Estimates for ideal, clean interfaces

surrogate r2SCAN+rVV10 run on Fm-3m ThSe(100) on Ibam Ba2ZnAs2(010) (remark: this method failed a lab check: work of separation) finished: work of separation = 0.56 J/m²
surrogate r2SCAN+rVV10 run on W (100) (Im-3m) on CaZn2As2 (10-11) (P-3m1) (remark: this method failed a lab check: work of separation) finished: work of separation = 2.28 J/m²
surrogate r2SCAN+rVV10 run on ZrC (100) (Fm-3m) on Ir3Ge7 (100) (Im-3m) finished: work of separation = 2.22 J/m²
surrogate r2SCAN+rVV10 run on Ti6O (10-10) (P-31c) on CoSi (100) (P213) finished: work of separation = 4.02 J/m²
surrogate r2SCAN+rVV10 run on Fm-3m VH2(111) on Fm-3m Rb2O(111) (remark: this method failed a lab check: work of separation) finished: work of separation = 0.36 J/m²
surrogate r2SCAN+rVV10 run on CoB (001) (Pnma) on AgCu2PS4 (010) (Pmn21) (remark: this method failed a lab check: work of separation) finished: work of separation = 1.82 J/m²
surrogate r2SCAN+rVV10 run on SrSn (010) (Cmcm) on CuAlO2 (01-12) (R-3m) (remark: this method failed a lab check: work of separation) finished: work of separation = 0.82 J/m²
surrogate r2SCAN+rVV10 run on Cmcm YSi(111) on Fd-3m ZnAl2O4(110) (remark: this method failed a lab check: work of separation) finished: work of separation = 1.67 J/m²
surrogate r2SCAN+rVV10 run on PtP2 (100) (Pa-3) on GaAs (110) (F-43m) finished: work of separation = 1.45 J/m²
surrogate r2SCAN+rVV10 run on Al (111) (Fm-3m) on BaCu2O2 (100) (I41/amd) (remark: this method failed a lab check: work of separation) finished: work of separation = 1.23 J/m²
surrogate r2SCAN+rVV10 run on Au (110) (Fm-3m) on Ta4AlC3 (0001) (P63/mmc) finished: work of separation = 3.71 J/m²
surrogate r2SCAN+rVV10 run on NiS (02-21) (R3m) on YSi2 (10-10) (P6/mmm) finished: work of separation = 1.83 J/m²
surrogate r2SCAN+rVV10 run on Ru2B3 (10-12) (P63/mmc) on InVO4 (010) (Cmcm) (remark: this method failed a lab check: work of separation) finished: work of separation = 1.77 J/m²
surrogate r2SCAN+rVV10 run on Bi3Se4 (0001) (R-3m) on LiF (100) (Fm-3m) (remark: this method failed a lab check: work of separation) finished: work of separation = 0.17 J/m²
surrogate r2SCAN+rVV10 run on Os(0001) on GeO2(100) (rutile structure) (remark: this method failed a lab check: a work of adhesion's change between two substrates) finished: work of separation = 1.34 J/m²
surrogate r2SCAN+rVV10 run on Fm-3m Cu(110) on C2221 Y3TaO7(010) (remark: this method failed a lab check: work of separation) finished: work of separation = 1.14 J/m²
surrogate r2SCAN+rVV10 run on Ir (001) on top of Ta2O5 (111) (remark: this method failed a lab check: a work of adhesion's change between two substrates) finished: work of separation = 1.39 J/m²
surrogate r2SCAN+rVV10 run on P63/mmc WB2(10-12) on I4/mmm In(101) finished: work of separation = 2.17 J/m²
surrogate r2SCAN+rVV10 run on PtSi (100) (Pnma) on MoSi2 (001) (I4/mmm) finished: work of separation = 3.26 J/m²
surrogate r2SCAN+rVV10 run on YF3 (010) (Pnma) on ZrO2 (100) (P42/nmc) finished: work of separation = 1.18 J/m²
surrogate r2SCAN+rVV10 run on CsBr (110) (Pm-3m) on BaBiO3 (111) (C2/m) finished: work of separation = 0.54 J/m²
surrogate r2SCAN+rVV10 run on BAs (100) (F-43m) on AgCd2GaS4 (100) (Pmn21) finished: work of separation = 1.29 J/m²
surrogate r2SCAN+rVV10 run on Ga4GeO8 (001) (C2/m) on ZnSnSb2 (110) (I-42d) finished: work of separation = 1.11 J/m²
surrogate r2SCAN+rVV10 run on Pnma IrGe(001) on Fm-3m Cs2ZrCl6(100) (remark: this method failed a lab check: work of separation) finished: work of separation = 0.27 J/m²